Surrogate-model predictions

An extra, interstitial N atom beside Sn at a Hf site in monoclinic HfO2 (space group P21/c) was studied in surrogate HSE06, where its binding energy with pair and constituents neutral equals 0.17 eV.

Interstitial vanadium diffusion in SiC (space group P6_3mc, hexagonal) (4H, charge state +2) was studied in ML-estimated HSE06, where its migration barrier equals 3.04 eV.